Estimates, from a fitted model

For each compound: ML-estimated elastic stiffness constant C13 [GPa]; ML-estimated formation enthalpy [eV/atom]; ML-estimated modulus of rigidity [GPa]; ML-estimated Vickers hardness [GPa]
Ge2Se: 16, -0.19, 20.9, 2.04
La1.9Ca0.1CuO4: 100, -2.95, 69, 6.8
PbCo3: 90, 0.16, 43.4, 3.09
Nb5N3: 180, -1.00, 136, 11.9
NbHgO3: 56, -2.11, 34.9, 4.69
Zn0.94Cu0.06O2H2: 27, -1.32, 17.7, 2.28
Al2Mg: 38, -0.04, 27.6, 1.88
PSe2: 8, -0.16, 9.3, 0.89
TiAs2: 63, -0.71, 79, 6.6
Mg0.18Zn0.82O: 100, -2.04, 44.7, 5.3
Sc0.5Zr0.5: 53, -0.12, 32.7, 1.35
Ga2Ag3: 65, -0.05, 28.0, 3.12
B2WO6: 34, -2.36, 37.8, 7.9
InSb0.71As0.29: 40, -0.18, 24.0, 2.89
NdCo0.6Cd0.4PO: 69, -1.98, 47.1, 5.7